Properties predicted by machine learning (not first-principles results):

formula & symmetry & functional & remark & predicted bandgap [eV] \\
\hline
CsKSe & Pnma & ML-hybrid DFT (HSE06) & - & 3.18 \\
Ca3SeS2 & P-3m1 & ML-hybrid DFT (HSE06) & - & 3.03 \\
In(OH)Se & Cmc21 & ML-HSE06+D3 & - & 1.41 \\
AcAsS₄ & P1̄ & ML-G0W0 with spin-orbit coupling & - & 3.27 \\
MgTa₂Al₂Ag₂O₁₀ & C2/c & ML-hybrid DFT (HSE06) & - & 3.97 \\
SrMn₂BS₅ & R3̄m & ML-hybrid DFT (HSE06) & - & 0.00 \\
CsSrTaO₄ & Pnma & ML-hybrid DFT (HSE06) & - & 5.69 \\
GdEu₂NbO₆ & P2₁/c & ML-hybrid DFT (HSE06) & - & 1.40 \\
Be2Si2As3P & C2 & ML-HSE06+D3 & - & 1.63 \\
Li2ZrF6 & P21/c & ML-hybrid DFT (HSE06) & - & 8.90 \\
FrNi(SN)₂Cl & I4/mmm & ML-hybrid DFT (HSE06) & - & 2.42 \\
Rb₂Nb₃CuSe₆Cl₉ & P1 & ML-hybrid DFT (HSE06) & - & 1.16 \\
Y3GaO6 & Cmc21 & ML-hybrid DFT (HSE06) & - & 5.48 \\
Bi₂CuTe₃ & P1̄ & ML-hybrid DFT (HSE06) & - & 0.05 \\
NiSm₂F₁₂ & P1̄ & ML-hybrid DFT (HSE06) & 4f levels left out & 2.51 \\
AgIn14RuO24 & P-1 & ML-hybrid DFT (HSE06) & - & 1.86 \\
Nb₂CoIrSn₂ & Pm & ML-hybrid DFT (HSE06) & - & 1.22 \\
Rb₃CeY₂S₆ & C2/m & ML-hybrid DFT (HSE06) & - & 2.88 \\
Ag₃GeTe₃ & P2₁/c & ML-hybrid DFT (HSE06) & - & 1.12 \\
RbHf₆N₇ & C2/c & ML-hybrid DFT (HSE06) & - & 0.00 \\
CuHg₂Be₂GaTe₆ & C2 & ML-hybrid DFT (HSE06) & - & 1.48 \\
K2HfF6 & Fm-3m & ML-hybrid DFT (HSE06) & - & 9.39 \\
Sc₂Hf₂O₇ & Fd3̄m & ML-GW (G0W0@r2SCAN) & - & 4.60 \\
Mg2VI6 & C2/m & ML-hybrid DFT (HSE06) & - & 3.69 \\